Learned estimates of DFT results for materials that may not exist (not first-principles results):

| Crystal | Space group | Method | Remark | Result |
|---|---|---|---|---|
| K$_3$(O$_2$)I | R3 | ML-r²SCAN+rVV10 | - | incompressibility 21.9 GPa |
| melt-quenched amorphous Si$_{0.6}$Mg$_{0.32}$Sc$_{0.08}$O$_{1.64}$ | - | ML-r2SCAN meta-GGA | a learned potential made the glass | E$_{form}$ -2.98 eV/atom |